Output of a DFT surrogate

Compound	Symmetry	Functional	Remark	Result
C10H10Br2CdP2	Pnnm	ML-r2SCAN+rVV10	-	hole effective mass mh* 2.99 m₀
P4/mmm MnIr(112) on P42/mnm TiO2(110)	-	ML-r2SCAN+rVV10	this method failed a lab check	interfacial work of separation 1.60 J/m2
film of a-Hf0.6Sc0.4O1.8 on GaN	-	ML-r2SCAN with hybrid band edges	a learned potential made the glass; this method failed a lab check	conduction-edge offset (insulator relative to the semiconductor) 1.82 eV
monoclinic NiSb6Te5Se2	C2/m	ML-HSE06	-	estimated bandgap energy 0.00 eV